These calculated values have been blurred a little, so none is exact.

If you need the migration barrier for 3D percolation for vacancy-assisted diffusion of substitutional fluorine on oxygen sites in zircon-type hafnium(IV) silicate (q=+1), approximate r²SCAN gives about 4.40 eV.
For reference, the approximate r²SCAN migration barrier for 3D percolation for aluminum diffusing interstitially in zinc telluride (ZnTe) (q=+3) (remark: In r2SCAN a form with the displaced host atom further from the guest, or the host further rearranged, lies up to 0.5 eV below the lowest compact form) is about 1.08 eV.
For a system consisting of hafnium diffusing interstitially in gallium monoarsenide (GaAs) (q=+2, unpaired electrons: 2) (remark: The search reached its limit of time before it had tried every likely hop, so a lower path is likelier than usual; If the spin changes on the way, to 0 unpaired electrons, the barrier in r2SCAN could be as low as 0.98 eV; If the spin changes on the way, to 0 unpaired electrons, the barrier in HSE06 could be as low as 1.01 eV), the approximate r²SCAN migration barrier for 3D percolation is about 1.8 eV.
Density functional theory with approximate HSE puts the migration barrier for 3D percolation for phosphorus diffusing interstitially in aluminium arsenide (AlAs) (q=-1) at about 1.0 eV.
Estimated migration barrier for 3D percolation for vacancy-assisted diffusion of substitutional copper on niobium sites in columbium (Nb) (approximate r²SCAN): 1.27 eV.
For reference, the approximate HSE migration barrier height along [0 0 1] for C migration by the interstitial mechanism in Si3N4 (P63/m, β-phase, charge -2) is about 2.52 eV.
Question: For vacancy-assisted diffusion of substitutional titanium on boron sites in zinc-blende boron nitride (q=-2), what is the migration barrier for 3D percolation in approximate r²SCAN? Answer: about 4.85 eV.
The migration energy in the (0 0 1) plane obtained with approximate HSE for aluminum diffusing interstitially in hexagonal boron nitride (q=+3) is 0.24 eV.
Entry for Cu migration by the interstitial mechanism in WS2 (P63/mmc, bulk 2H, charge +1): approximate HSE migration energy in the (0 0 1) plane = about 0.0 eV.
In this work, the migration energy in the (0 0 1) plane for vacancy-assisted diffusion of substitutional tin on aluminum sites in aluminium nitride (AlN) (q=-2) at the approximate HSE level is about 2.63 eV.
Turning to calcium diffusing interstitially in zinc monoselenide (ZnSe) (q=+2), the approximate HSE migration barrier for 3D percolation amounts to 1.09 eV.
The short answer is that the approximate r²SCAN migration barrier height along [1 2 -1] for manganese diffusing interstitially in rhombohedral lanthanum aluminium oxide (q=0, unpaired electrons: 1) is 1.91 eV.
Note that the approximate HSE migration barrier for 3D percolation for silver diffusing interstitially in rhombohedral lanthanum aluminium oxide (q=+1) is about 1.58 eV.
For a system consisting of Ru migration by the interstitial mechanism in SnO2 (P42/mnm, rutile, charge +2) (remark: At the highest saddle the closed shell isn't the lowest electronic state; If the spin changes on the way, to 2 unpaired electrons, the barrier in r2SCAN could be as low as 1.88 eV), the approximate HSE migration barrier for 3D percolation is 2.6 eV.
The migration barrier height along [0 1 0] for vacancy-assisted diffusion of substitutional scandium on aluminum sites in θ-aluminum(III) oxide (q=-3), according to approximate HSE, is about 3.13 eV.
The value we adopt for the approximate r²SCAN migration energy in the (0 0 1) plane of Ag migration by the interstitial mechanism in BN (P63/mmc, hexagonal, charge +1) is 0.39 eV.
If approximate r²SCAN is used for N migration by the vacancy mechanism in HfO2 (Pca21, polar orthorhombic, on O's site, paired with a vacancy of O, charge +1), the resulting migration barrier height along [0 0 1] is about 1.1 eV.
Result for vacancy-assisted diffusion of substitutional scandium on hafnium sites in polar orthorhombic hafnium(IV) oxide (q=-5) (remark: The guest and the vacancy have formal charges of one sign, so they may repel, and be kept together only by the definition; The r2SCAN search in 96 sites also met a path whose top is at only about 2.2 eV), approximate HSE level, migration barrier height along [0 0 1]: 2.5 eV.
